Within ML-r2SCAN+rVV10 with HSE06 band edges, a Ni(100)/triclinic HfZrO₄(001) [baddeleyite (001)] Schottky contact, lattice match 2 (remark: this method failed a lab check) is found to have an n-type Schottky barrier of 1.51 eV.

Within ML-r2SCAN+rVV10 with HSE06 band edges, P6/mmm ScB2(0001) on P-4m2 AlGaAs2(100) [zincblende (110)], fit 2 (remark: this method failed a lab check) is found to have an n-type Schottky barrier of 0.73 eV.

Within ML-r2SCAN+rVV10 with HSE06 band edges, an YSe(100)/CaPtO₃(010) Schottky contact (remark: this method failed a lab check) is found to have an n-type Schottky barrier of 0.83 eV.

an Y₂BiO₂(101)/ZnGa₂S₄(100) Schottky contact was studied in ML-r2SCAN+rVV10 with HSE06 band edges (remark: this method failed a lab check), where its n-type Schottky barrier equals 1.15 eV.

Within ML-r2SCAN+rVV10 with HSE06 band edges, a TaMoN(001)/Cu₂S(101) Schottky contact (remark: this method failed a lab check) is found to have an n-type Schottky barrier of 0.37 eV.

Within ML-r2SCAN+rVV10 with HSE06 band edges, a Co₂Si(001)/Al₂TiO₅(010) Schottky contact (remark: this method failed a lab check) is found to have an n-type Schottky barrier of 0.72 eV.

Within ML-r2SCAN+rVV10 with HSE06 band edges, a Gd₂BiO₂(001)/MgSe₂(100) Schottky contact (remark: this method failed a lab check; 4f levels left out) is found to have an n-type Schottky barrier of 1.26 eV.

an AlTi₄N₃(0001)/Ca₂Ge(001) Schottky contact was studied in ML-r2SCAN+rVV10 with HSE06 band edges (remark: this method failed a lab check), where its n-type Schottky barrier equals 0.41 eV.

Within ML-r2SCAN+rVV10 with HSE06 band edges, P63/mmc Er(10-11) on Pnma LaGaO3(001) (remark: this method failed a lab check; 4f levels left out) is found to have an n-type Schottky barrier of 1.31 eV.

P63/mmc Mg(0001) on P21/m Zn3Mo2O9(001) was studied in ML-r2SCAN+rVV10 with HSE06 band edges (remark: this method failed a lab check), where its n-type Schottky barrier equals 0.76 eV.

an Ir(111)/rhombohedral InSe(0001) Schottky contact was studied in ML-r2SCAN+rVV10 with HSE06 band edges (remark: this method failed a lab check), where its n-type Schottky barrier equals 0.06 eV.

Fm-3m LaMg3(100) on I-42d MgSiAs2(001) was studied in ML-r2SCAN+rVV10 with HSE06 band edges (remark: this method failed a lab check), where its n-type Schottky barrier equals 0.58 eV.

an IrO₂(110)/Na₃Sb(0001) Schottky contact was studied in ML-r2SCAN+rVV10 with HSE06 band edges (remark: this method failed a lab check), where its n-type Schottky barrier equals 0.33 eV.

Within ML-r2SCAN+rVV10 with HSE06 band edges, a HfSi(110)/CdTe(110) Schottky contact (remark: this method failed a lab check) is found to have an n-type Schottky barrier of 0.19 eV.

Within ML-r2SCAN+rVV10 with HSE06 band edges, Cmcm HfGe2(010) on I41/amd ScPO4(110) (remark: this method failed a lab check) is found to have an n-type Schottky barrier of 1.52 eV.

Within ML-r2SCAN+rVV10 with HSE06 band edges, a TiB₂(0001)/MgI₂(0001) Schottky contact (remark: this method failed a lab check) is found to have an n-type Schottky barrier of 1.65 eV.

Within ML-r2SCAN+rVV10 with HSE06 band edges, Fm-3m ScB12(110) on Pnma CaSc2O4(001) (remark: this method failed a lab check) is found to have an n-type Schottky barrier of 1.38 eV.

Within ML-r2SCAN+rVV10 with HSE06 band edges, P4/mmm CoPt(001) on Fm-3m HfO2(111) (remark: this method failed a lab check) is found to have an n-type Schottky barrier of 1.82 eV.

P-6m2 MoP(0001) on I4/mmm Ca4Sb2O(001) was studied in ML-r2SCAN+rVV10 with HSE06 band edges (remark: this method failed a lab check), where its n-type Schottky barrier equals 0.05 eV.

Within ML-r2SCAN+rVV10 with HSE06 band edges, Fm-3m ScSe(100) on R3m MoS2(0001) (remark: this method failed a lab check) is found to have an n-type Schottky barrier of 0.35 eV.

a TbMg(110)/MgSb₂O₆(001) Schottky contact was studied in ML-r2SCAN+rVV10 with HSE06 band edges (remark: this method failed a lab check; 4f levels left out), where its n-type Schottky barrier equals -0.03 eV.

Within ML-r2SCAN+rVV10 with HSE06 band edges, a Rh(100)/AgCl(100) Schottky contact (remark: this method failed a lab check) is found to have an n-type Schottky barrier of 0.83 eV.

Within ML-r2SCAN+rVV10 with HSE06 band edges, a MnSb(10-10)/SrSe(100) Schottky contact (remark: this method failed a lab check) is found to have an n-type Schottky barrier of 1.77 eV.

Within ML-r2SCAN+rVV10 with HSE06 band edges, a WSi₂(110)/Ho₂O₃(100) Schottky contact (remark: this method failed a lab check; 4f levels left out) is found to have an n-type Schottky barrier of 2.16 eV.

a Ru(0001)/La₂Si₂O₇(100) Schottky contact was studied in ML-r2SCAN+rVV10 with HSE06 band edges (remark: this method failed a lab check), where its n-type Schottky barrier equals 3.44 eV.

Within ML-r2SCAN+rVV10 with HSE06 band edges, a Ti₈C₅(01-12)/HfS₃(001) Schottky contact (remark: this method failed a lab check) is found to have an n-type Schottky barrier of 0.07 eV.

Within ML-r2SCAN+rVV10 with HSE06 band edges, a hexagonal C(0001)/BaAgP(10-10) Schottky contact (remark: this method failed a lab check) is found to have an n-type Schottky barrier of 0.77 eV.

a Tm(10-11)/LaOBr(001) Schottky contact was studied in ML-r2SCAN+rVV10 with HSE06 band edges (remark: this method failed a lab check; 4f levels left out), where its n-type Schottky barrier equals 0.67 eV.

a TaO₂(100)/BaSi₂O₅(100) Schottky contact was studied in ML-r2SCAN+rVV10 with HSE06 band edges (remark: this method failed a lab check), where its n-type Schottky barrier equals 4.76 eV.

Within ML-r2SCAN+rVV10 with HSE06 band edges, a Zr₅Te₆(10-11)/Lu₂SiO₅(10-1) Schottky contact (remark: this method failed a lab check) is found to have an n-type Schottky barrier of 1.83 eV.

a TaN(11-20) (P-62m)/AcOBr(001) Schottky contact was studied in ML-r2SCAN+rVV10 with HSE06 band edges (remark: this method failed a lab check), where its n-type Schottky barrier equals 3.33 eV.

Within ML-r2SCAN+rVV10 with HSE06 band edges, Pnma IrGe(001) on Pm-3m SrZrO3(100) (remark: this method failed a lab check) is found to have an n-type Schottky barrier of 1.79 eV.